A fitted model's guesses for possibly hypothetical materials (not simulated directly)

Within ML-r²SCAN+rVV10, the Cu(001)–YTaO<sub>4</sub>(010) (M′-fergusonite structure) interface (remark: this method failed a lab check) is found to have a work of separation of 0.72 J/m².
non-crystalline 81.7SiO<sub>2</sub>·18.3Ta<sub>2</sub>O<sub>5</sub> was studied in ML-r²SCAN (remark: a learned potential made the glass), where its formation energy equals -2.93 eV/atom.
Within ML-HSE, non-crystalline 56Y<sub>2</sub>O<sub>3</sub>·32Sc<sub>2</sub>O<sub>3</sub>·12Ta<sub>2</sub>O<sub>5</sub> (remark: a learned potential made the glass) is found to have an estimated gap with tail states of 4.95 eV.
Within ML-r²SCAN, Yb<sub>2</sub>HfTi<sub>2</sub>H<sub>9</sub>Pd<sub>4</sub> [P2<sub>1</sub>/c, monoclinic] is found to have a formation energy of -0.56 eV/atom.
Within ML-HSE, the (103) Hg<sub>2</sub>CoFe<sub>3</sub>O<sub>8</sub> surface [P4/mmm, tetragonal] (from the bulk band edges) is found to have an ionization potential of 6.48 eV.
Within ML-HSE, Rb<sub>2</sub>AgCaF<sub>6</sub> [P4/mmm, tetragonal] is found to have an estimated band gap of 0.25 eV.
A single Zn ↔ Y site swap in Y<sub>2</sub>ZnGe<sub>2</sub> [P4/mbm, tetragonal] (charge: 0) was studied in ML-r²SCAN, where its energy to exchange two nearby atoms equals 2.85 eV.
Within ML-r²SCAN with HSE06's shift, amorphous La77Ga23 oxide (remark: a learned potential made the glass; this method failed a lab check) is found to have an estimated Tauc gap of 4.88 eV.